ML-DFT-r2SCAN gives V as a dilute alloying solute in Cu a heat of solution with respect to the pure elemental solute of 0.8 eV.
ML-DFT-HSE06 predicts that Sr2ZrTiSe6 (I4/m) has an optical permittivity ε_opt of 11.